Crystal	Symmetry	Functional	Result
SmPd2Ge2	I4/mmm, No. 139	ML-r2SCAN	volume-normalized absorption cross section of a small nanosphere in water (400–700 nm) 24.6 μm²/μm³
SrScSiAgSe$_{5}$	Cc, monoclinic	ML-r2SCAN with spin–orbit coupling	magnitude of the conduction-band spin splitting 0.2 meV
Sc$_{4}$SiTeSe$_{2}$	P2/m, monoclinic	ML-r2SCAN	largest principal plasma frequency 3.94 eV
intermetallic La$_{2}$CuMo$_{3}$Sn$_{2}$	P3m1, trigonal	ML-r2SCAN	B 92 GPa
Ca$_{2}$RhAuS (calcium rhodium gold sulfide)	P4/mmm, tetragonal	ML-r2SCAN	imaginary part of the interband dielectric function at 1.5 eV 15.8
Na$_{2}$Hf$_{3}$O$_{7}$ (sodium hafnium oxide)	P2$_{1}$/m, monoclinic	ML-r2SCAN	first-order pressure coefficient of the electronic gap 29 meV/GPa
Pt2In14Al3O8F15	R-3	ML-r2SCAN with spin–orbit coupling	valence-band spin-splitting energy 0.00 meV
Mg$_{2}$CoCr$_{3}$S$_{8}$ (magnesium cobalt chromium sulfide)	R$\bar{3}$m, rhombohedral	ML-r2SCAN	m$_{e}$* in the ab plane 0.90 m₀